| Compound | Space group | System | Method | Remark | Result |
|---|---|---|---|---|---|
| K₃SiO₃(OH) | P2₁/m, #11 | - | ML-r²SCAN+rVV10 | - | gap to the next-higher conduction band 1.55 eV |
| K₆CuSi₂O₈ | P1̄, #2 | - | ML-DFT-r2SCAN | - | estimated Eg^dir (with SOC) 1.82 eV |
| PrMg2Cu9 | P63/mmc | - | ML-DFT-r2SCAN | - | interband contribution to ε2 at 3 eV 9.2 |
| SrIr₂Zn₉ | I4₁/amd, #141 | - | ML-DFT-r2SCAN | - | rms electron group velocity at EF 4.10 ×10⁵ m/s |
| ordered B₂Se₀.₅Te₂.₅ | P3m1, #156 | - | ML-r²SCAN+rVV10 | - | cohesive energy per atom 3.91 eV atom⁻¹ |
| Pd₂FeGa | I4/mmm, #139 | - | ML-DFT-r2SCAN | - | Young's modulus (Y) 126 GPa |
| ZnSe | P6₃mc, #186 | point defect Hᵢ, optimal growth conditions for forming the defect | ML-r²SCAN with HSE06 band edges | further charges may be stable | formation energy in the -1 charge state with the Fermi level at the valence band maximum 4.00 eV |
| Fdd2 Sr3P4(100) on P-4m2 InGaSb2(001) [zincblende (100)] | - | - | ML-r²SCAN+rVV10 | - | minimum distance across the interface d_min 2.41 Å |
| Sr3Nb2O8 | Cmce | - | ML-DFT-r2SCAN | - | Fröhlich α (electrons) 2.74 |
| TiNbMo | I4mm, #107 | - | ML-DFT-r2SCAN | - | stiffness coefficient c66 29.7 GPa |
| Ba₂RhZn₃Ge₄ | P4̄m2, #115 | - | ML-DFT-r2SCAN | - | interband ε2 averaged over 800–2500 nm 32.9 |
| Rb₂CdGeSe₄(001) surface | I4̄2m, #121 | - | ML-r²SCAN+rVV10 | - | estimated electronic band gap of the surface 1.97 eV |
| MgScCu₂Ni₂Ru₂ | R3̄m, #166 | - | ML-DFT-r2SCAN | - | worst-axis ρ0λ 18.7 ×10⁻¹⁶ Ω m² |
| Li₃Pd₆PtB₂ | R3̄m, #166 | - | ML-DFT-r2SCAN | - | lowest-energy plasmon 13.0 eV |
| Cu₉Ni₉PbS₁₆ | P1, #1 | - | ML-DFT-r2SCAN | - | interband contribution to ε2 at 1 eV 18.8 |
| LaSiN₂I | P2₁/m, #11 | - | ML-r²SCAN+rVV10 | - | hole effective mass along the c axis 1.53 m0 |